| compound | space group | system | functional | remark | result |
|---|---|---|---|---|---|
| Zr5Ge3 on ZnO (0001) | - | - | ML-r²SCAN with HSE06 band edges | this method failed a lab check | electron Schottky barrier -0.8 eV |
| HgNZr3 | Pm-3m, cubic | (100) surface | ML-r2SCAN meta-GGA | - | E_surf 1.6 J/m^2 |
| amorphous Ti67Ta17Si16 oxide | - | - | ML-r²SCAN+rVV10 | a learned potential made the glass | material density 4.4 g/cm^3 |
| ordered Sn0.75Ge0.25 | P31m, trigonal | neutral Sn vacancy, tin-rich environment | ML-r2SCAN meta-GGA | - | ΔEf 1.7 eV |
| V3Pd on AlGaN2(10-10) | - | - | ML-r²SCAN with HSE06 band edges | this method failed a lab check | electron Schottky barrier 1.6 eV |
| Li2O6SnTe | Pnn2, orthorhombic | (100) surface, from the bulk band edges | ML-r2SCAN meta-GGA | - | ionization potential (IP) 8.2 eV |
| CLaMoNbSi2 | Pmmm, orthorhombic | - | ML-r2SCAN meta-GGA | - | predicted E_gap 0.0 eV |
| P63/mmc MoS2(0001) on Pnma PbCl2(100) | - | - | ML-r²SCAN+rVV10 with HSE06 band edges | - | valence-band edge of MoS2 above that of PbCl2 2.5 eV |
| Ag9AlCa19GePt5 | P4/nmm, tetragonal | - | ML-r2SCAN meta-GGA | - | plasma energy 2.9 eV |
| AgGaBr4 | P21/c | (001) surface | ML-r²SCAN+rVV10 | - | E_surf 0.1 J/m^2 |
| AgAlCdHgSe4 | I-4, tetragonal | temperature: 300 | ML-r2SCAN meta-GGA | - | isotope-pure κph at T = 300 K, averaged over directions (BTE, r2SCAN) 0.6 W m⁻¹ K⁻¹ |
| amorphous Bi56Sn23Si21 oxide | - | - | ML-r²SCAN+rVV10 | a learned potential made the glass | material density 7.1 g/cm^3 |
| Mo3Ga on BAs (110) | - | - | ML-r2SCAN meta-GGA | - | interface energy 1.7 J/m^2 |
| HfIn5ScTa6 | Pnma, orthorhombic | - | ML-r2SCAN meta-GGA | without LO-TO splitting | maximum zone-center phonon frequency (no LO-TO splitting) 228 1/cm |
| Na3OCl | Pban | - | ML-HSE06 hybrid DFT | - | electronic part of the relative permittivity (εel) 2.5 |
| MoO12P3Ti | R3c, rhombohedral | (11-23) surface, from the bulk band edges | ML-r²SCAN+U | - | ionization potential (IP) 8.0 eV |
| Fe2Li3Ni2O8 | P-1, triclinic | - | ML-r²SCANh | - | electronic part of the relative permittivity (εel) 6.3 |
| Zr2AuTe | Cmcm | - | ML-r²SCAN+rVV10 | - | elastic shear modulus 41 GPa |
| Na3MoP3 | Cc | - | ML-r2SCAN meta-GGA | - | elastic shear modulus 16 GPa |
| Ca5Fe2Li2Pd12Rh | P-4m2, tetragonal | - | ML-r2SCAN meta-GGA | - | bulk modulus B 97 GPa |
| F3O2Tc2 | C2/c, monoclinic | (130) surface | ML-r2SCAN meta-GGA | - | E_surf 1.0 J/m^2 |
| Al2CuNi4 | P21/m, monoclinic | - | ML-r2SCAN meta-GGA | - | plasma energy 4.3 eV |
| a-ZrO2/largely disordered CaPt interface | - | - | ML-r2SCAN meta-GGA | a learned potential made the glass | rigid work of separation 3.6 J/m^2 |
| film of Pb (111) on ThO2 (111) | - | - | ML-r²SCAN+rVV10 | this method failed a lab check | interface separation energy 0.5 J/m^2 |
| SiZnWInOx glass (Si:Zn:W:In = 45:30:17:8) | - | - | ML-r²SCAN+rVV10 | a learned potential made the glass | material density 4.2 g/cm^3 |
| Y0.5Bi0.5ScO3/PbZrO3 heterojunction, coherently strained to (001)-oriented Ba0.5Pb0.5TiO3 | - | - | an ML model of a dielectric-dependent hybrid with spin–orbit coupling | this method failed a lab check | valence-band edge of Y0.5Bi0.5ScO3 above that of PbZrO3 0.1 eV |
| CaSn0.5Ge0.5O3/Y0.5Bi0.5ScO3 on LaScO3(001) | - | - | an ML model of a dielectric-dependent hybrid with spin–orbit coupling | this method failed a lab check | valence-band edge of CaSn0.5Ge0.5O3 above that of Y0.5Bi0.5ScO3 -1.4 eV |
| La6O12V | R-3, rhombohedral | (01-12) surface | ML-r2SCAN meta-GGA | - | E_surf 0.7 J/m^2 |
| F6Rb2Ti | Fm-3m, cubic | - | ML-G0W0 with spin-orbit coupling | - | predicted E_gap 10.1 eV |
| Ga3N4Tl | Cm, monoclinic | - | ML-r2SCAN meta-GGA | - | orientation-averaged linear expansion coefficient α(300 K) 5 ×10⁻⁶ K⁻¹ |
| CuHgPS4 | Pna21, orthorhombic | S vacancy | ML-HSE06 hybrid DFT | further charges may be stable | acceptor level (-/0) above Ev 1.7 eV |
| Ga2Cu2SiPdS7 | R3 | S on Pd's site, in the growth that favours it most | ML-r²SCAN+rVV10 with HSE06 band edges | further charges may be stable | defect formation energy at mid-gap 1.9 eV |